Neural-network predictions for possibly hypothetical materials (not simulated directly).

Crystal, Symmetry, System, Theory, Remark, Result
InLaO₃/InAs stack, -, -, ML-r²SCAN with hybrid band edges, a learned potential made the glass; this method failed a lab check, CBO (barrier for electrons) 1.71 eV
monoclinic cesium hydroselenate (011) surface, P2₁/c, from the bulk band edges, ML-HSE06, -, ionization potential 8.16 eV
orthorhombic AlCoW₆Ta₂, Cmmm, -, ML-r²SCAN, -, ωp 3.33 eV
orthorhombic Pd₇Mo₂Ag₂Mg₂₁O₄₂, Cmm2, -, ML-r²SCAN, -, heat of formation -2.11 eV/atom
orthorhombic MgEuBaSb₂, Cmc2₁, -, ML-r²SCAN+rVV10, -, elastic shear modulus 23.3 GPa
monoclinic HfYO₃At (100) surface, P2₁/c, -, ML-r²SCAN, -, ionization potential 6.25 eV
amorphous P₁₃Te₁₄Se₇₃ (at.%), -, -, ML-r²SCAN+rVV10, a learned potential made the glass, mass density (ρ) 4.29 g cm⁻³
"YAlₓIn₁₋ₓO₃ (x = 0.25)/CaSnO₃ heterojunction, (001) orientation, at the in-plane lattice constant of NaNbO₃", -, -, an ML model of a dielectric-dependent hybrid with spin–orbit coupling, this method failed a lab check, valence band offset ΔEv (positive if lower in CaSnO₃) 1.02 eV
amorphous Mg₀.₉₁Zr₀.₀₉O₀.₅₃₄N₀.₃₇₁, -, -, ML-r²SCAN with HSE06's shift, a learned potential made the glass; this method failed a lab check, predicted Tauc gap 2.86 eV
cubic platinum, Fm3̄m, dilute Ca dopant, ML-r²SCAN, -, ΔH_sol (elemental solute reference) -2.30 eV
Bi4Si3O12, I-43d, "neutral Bi vacancy, Bi-rich", ML-r²SCAN, -, formation enthalpy 7.99 eV
monoclinic Ba₂ScV₂O₉H, P2₁/m, -, ML-HSE06, -, predicted band gap Eg 5.03 eV
Sc2Fe2C3, C2/m, (001) surface, ML-r²SCAN, -, WF 3.59 eV
tetragonal TaBO₄(100) on top of cubic GaP(110), -, -, ML-r²SCAN+rVV10 with HSE06 band edges, -, valence band offset ΔEv (positive if lower in GaP) -3.12 eV
amorphous Ge₂₀Te₃₉Se₄₁ (at.%), -, -, ML-r²SCAN, a learned potential made the glass, static dielectric constant ε0 15.0
"ZnₓMg₁₋ₓS (x = 0.0625)/AlₓGa₁₋ₓAs (x = 0.125) heterojunction, (001) orientation, at the in-plane lattice constant of ZnSe", -, -, ML-HSE06 with spin–orbit coupling, this method failed a lab check, valence band offset ΔEv (positive if lower in Al₀.₁₂₅Ga₀.₈₇₅As) -2.34 eV
trigonal TiZr₃Zn₄N₈, P3m1, "V_Zn, under the most favorable growth conditions for the defect", ML-r²SCAN with HSE06 band edges, further charges may be stable, E_form (EF at midgap) 1.85 eV
monoclinic Bi₂In₅, C2/m, -, "ML-r²SCAN, quasi-harmonic to first order", -, αV/3 at 300 K (r2SCAN) 21.8 10⁻⁶/K
amorphous Ge₁₇As₆Te₂₈Se₄₉ (at.%), -, -, ML-r²SCAN+rVV10, a learned potential made the glass, mass density (ρ) 4.68 g cm⁻³
monoclinic BaO₂H₂(101̄) on top of orthorhombic BaSiN₂(010), -, -, ML-r²SCAN+rVV10 with HSE06 band edges, -, valence band offset ΔEv (positive if lower in BaSiN₂) -3.16 eV
triclinic Sn₂MnBaF₈, P1̄, -, ML-HSE06, -, electronic dielectric constant 2.80
CrNi15Al4, P4/mmm, -, ML-r²SCAN, -, ωp 2.65 eV
rhombohedral ZnPd₈Sc₃, R3m, -, ML-r²SCAN, -, heat of formation -0.70 eV/atom
amorphous Ge13As16Te58Se13, -, -, ML-r²SCAN+D3, a learned potential made the glass, predicted electronic band gap ignoring tail states 1.08 eV